Machine-learning estimates, not calculations

According to surrogate r²SCAN+rVV10, Fm-3m TiC(100) on Pm-3m RuAl(100) has a separation work of 5.54 J/m².